Estimates from a network trained on simulations for known or invented materials (not simulated directly).

## amorphous Se-As-Sb (32 at.% As and 24 at.% Sb, balance Se)
ML-r2SCAN+D3 results
remark: a learned potential made the glass
predicted gap without tail states: 1.40 eV